* NiTe2–ML PtTe2 interface: ML-r²SCAN+rVV10 energy per unit area to separate the interface into unrelaxed slabs 0.40 J/m²
* monolayer ZrSe2 on Ag(110): ML-r²SCAN+rVV10 energy per unit area to separate the interface into unrelaxed slabs 0.89 J/m²
* VSe2–ML PbI2 interface: ML-r²SCAN+rVV10 energy per unit area to separate the interface into unrelaxed slabs 0.20 J/m²
* monolayer MoTe2 on Sb(01-12): ML-r²SCAN+rVV10 energy per unit area to separate the interface into unrelaxed slabs 0.37 J/m²
* Ni(110)–ML WSi2N4 interface: ML-r²SCAN+rVV10 energy per unit area to separate the interface into unrelaxed slabs 0.76 J/m²
* Fe(110)–ML MoS2 interface: ML-r²SCAN+rVV10 energy per unit area to separate the interface into unrelaxed slabs 1.63 J/m²
* monolayer ZrNCl on TaS2: ML-r²SCAN+rVV10 energy per unit area to separate the interface into unrelaxed slabs 0.24 J/m²
* Cd(0001)–ML ZrNCl interface: ML-r²SCAN+rVV10 energy per unit area to separate the interface into unrelaxed slabs 0.36 J/m²
* Td-WTe2–ML SnSe2 interface: ML-r²SCAN+rVV10 energy per unit area to separate the interface into unrelaxed slabs 0.25 J/m²
* RuAl(110)–ML PtTe2 interface: ML-r²SCAN+rVV10 energy per unit area to separate the interface into unrelaxed slabs 1.86 J/m²
* Nb(110)–ML GaSe interface: ML-r²SCAN+rVV10 energy per unit area to separate the interface into unrelaxed slabs 3.68 J/m²
* Al(100)–ML ZrSe3 interface: ML-r²SCAN+rVV10 energy per unit area to separate the interface into unrelaxed slabs 1.03 J/m²
* TaN(110)–ML ZrS3 interface: ML-r²SCAN+rVV10 energy per unit area to separate the interface into unrelaxed slabs 4.91 J/m²
* monolayer WSi2N4 on TiS2: ML-r²SCAN+rVV10 energy per unit area to separate the interface into unrelaxed slabs 0.30 J/m²
* monolayer ZrS2 on Cu(100): ML-r²SCAN+rVV10 energy per unit area to separate the interface into unrelaxed slabs 1.27 J/m²
* monolayer PtSe2 on Re(0001): ML-r²SCAN+rVV10 energy per unit area to separate the interface into unrelaxed slabs 1.74 J/m²
* monolayer GeS on ZrSiS: ML-r²SCAN+rVV10 energy per unit area to separate the interface into unrelaxed slabs 0.32 J/m²
* Al(111)–ML WSSe (Se side down) interface: ML-r²SCAN+rVV10 energy per unit area to separate the interface into unrelaxed slabs 0.38 J/m²
* monolayer TiS3 on Pt3Sn(111): ML-r²SCAN+rVV10 energy per unit area to separate the interface into unrelaxed slabs 1.13 J/m²
* Cd(10-10)–ML PtSe2 interface: ML-r²SCAN+rVV10 energy per unit area to separate the interface into unrelaxed slabs 0.50 J/m²
* TiN(100)–ML HfSe2 interface: ML-r²SCAN+rVV10 energy per unit area to separate the interface into unrelaxed slabs 0.90 J/m²
* Mg(10-10)–ML SnSe2 interface: ML-r²SCAN+rVV10 energy per unit area to separate the interface into unrelaxed slabs 5.85 J/m²
* Tl(0001)–ML arsenene interface: ML-r²SCAN+rVV10 energy per unit area to separate the interface into unrelaxed slabs 0.48 J/m²
* In(001)–ML Bi2Te3 interface: ML-r²SCAN+rVV10 energy per unit area to separate the interface into unrelaxed slabs 0.42 J/m²